These calculated values have been blurred a little, so none is exact

| Compound | Space group | System | Functional | Remark | Result |
|---|---|---|---|---|---|
| Al2O3 | - | vacancy-mediated N_O (V_O partner) with charge +1, corundum | approximate HSE06 | - | migration barrier (in all three dimensions) 1.77 eV |
| CaF2 | Fm-3m | interstitial Pd diffusion, fluorite-type, charge +2, unpaired electrons: 2 | approximate r2SCAN | r2SCAN's barrier changed by -0.37 eV from the smaller supercell to the larger, so it may not be converged in the cell's size | kinetic barrier to long-range diffusion (in all three dimensions) 2.16 eV |
| 3C-carborundum | F-43m | migration of the vanadium interstitial, 2+ charge state, unpaired electrons: 3 | approximate r2SCAN | If the spin changes on the way, to 1 unpaired electrons, the barrier in r2SCAN could be as low as 2.49 eV; If the spin changes on the way, to 1 unpaired electrons, the barrier in HSE06 could be as low as 2.58 eV | ΔE<sub>m</sub> for 3D migration 2.78 eV |
| zircon, ZrSiO4 | - | H(i) in charge state -1 | approximate r2SCAN | - | activation energy for migration (in all three dimensions) 1.02 eV |
| zinc-blende GaP | - | interstitial Ca [+2] | approximate r2SCAN | - | diffusion barrier (in all three dimensions) 1.54 eV |
| BN | F-43m | interstitial gold diffusion, zinc-blende, charge -1 | approximate r2SCAN | - | migration barrier (in all three dimensions) 5.22 eV |
| wurtzite GaN | - | -2 state of Si on Ga moving with a neighbouring V_Ga | approximate r2SCAN | - | migration enthalpy (within the (0 0 1) plane) 3.56 eV |
| ZnTe | F-43m | -1 state of the In_Zn-V_Zn pair, zinc-blende | approximate r2SCAN | - | rate-limiting migration barrier (in all three dimensions) 1.39 eV |
| TiC | Fm-3m | F migration by the interstitial mechanism, rock-salt | approximate r2SCAN | - | migration energy (in all three dimensions) 4.49 eV |
| HfO2 | Pca21 | migration of interstitial Cr, polar orthorhombic, charge 0, unpaired electrons: 2 | approximate HSE06 | If the spin changes on the way, to 4 unpaired electrons, the barrier in r2SCAN could be as low as 1.75 eV; If the spin changes on the way, to 4 unpaired electrons, the barrier in HSE06 could be as low as 1.60 eV | hopping barrier for long-range diffusion (along [0 0 1]) 2.26 eV |
| TaC | - | vacancy-assisted Nb on Ta sites (with V_Ta), rock-salt | approximate r2SCAN | - | long-range migration barrier (in all three dimensions) 5.29 eV |
| ZrO2 | - | +3 state of diffusing Co interstitials, monoclinic, unpaired electrons: 2 | approximate r2SCAN | If the spin changes on the way, to 4 unpaired electrons, the barrier in r2SCAN could be as low as 2.93 eV | migration barrier (within the (1 0 0) plane) 3.24 eV |
| SrTiO3 | - | Li interstitial in charge state +1, tetragonal | approximate r2SCAN | - | long-range migration barrier (in all three dimensions) 0.92 eV |
| Y3Al5O12 | - | +3 state of interstitial As atoms, garnet | approximate r2SCAN | - | activation energy for migration (along [1 1 1]) 0.93 eV |
| TiO2 | - | +3 state of Ga atom at an interstitial site, rutile | approximate r2SCAN | - | hopping barrier for long-range diffusion (along [0 0 1]) 0.79 eV |
| rhombohedral LaAlO3 | - | S(O) diffusing via V(O) with charge +2 | approximate r2SCAN | - | migration enthalpy (in all three dimensions) 1.42 eV |
| In2O3 | Ia-3 | Ta(i) in the +5 charge state, bixbyite | approximate r2SCAN | In r2SCAN a form with the displaced host atom further from the guest, or the host further rearranged, lies up to 1.2 eV below the lowest compact form | diffusion barrier (in all three dimensions) 1.5 eV |
| zinc-blende AlAs | - | P(i) in the -1 charge state | approximate r2SCAN | - | kinetic barrier to long-range diffusion (in all three dimensions) 0.62 eV |
| bcc W | - | vacancy-assisted Cr on W sites (with V_W) | approximate r2SCAN | The final single points moved r2SCAN's barrier by +0.25 eV, so it depends on the k-points, or on which electronic state a run finds | diffusion barrier (in all three dimensions) 1.62 eV |
| InP | F-43m | 0 state of Ni in interstitial configuration, zinc-blende | approximate r2SCAN | - | migration barrier (in all three dimensions) 0.53 eV |
| SiGe, ordered as zinc blende (the real alloy is random) | - | interstitial Al atom carrying total charge +1 | approximate HSE06 | At the highest saddle the closed shell isn't the lowest electronic state; If the spin changes on the way, to 2 unpaired electrons, the barrier in r2SCAN could be as low as 1.22 eV | rate-limiting migration barrier (in all three dimensions) 1.63 eV |